# Properties predicted by machine learning for known or invented materials (not calculations)

formula, space group, case, theory, remark, result
LiReO4 (lithium rhenate(VII)), "P3_121, No. 152", -, ML-r2SCAN meta-GGA, -, average electron effective mass 8 m_0
pyrochlore cadmium pyrotantalate, -, arsenic interstitial, "an ML model of the study of a defect (r²SCAN, against HSE06's band edges, with one trapped carrier's self-interaction removed)", further charges may be stable, ΔHf of the defect at EF = E_VBM + Eg/2 in its most favorable growth limit 0.7 eV